# Surrogate-model predictions for real and hypothetical materials

## Ti<sub>2</sub>B<sub>8</sub>Mo<sub>3</sub>Pd<sub>3</sub>C<sub>8</sub> in P-6m2, #187
ML-r2SCAN results
solar absorptance at zero transmittance: 49.8 %

## ordered Ba<sub>0.8</sub>Ca<sub>1.2</sub>ScZnC in Fm-3m, #225
ML-r2SCAN results
solar absorptance at zero transmittance: 51.8 %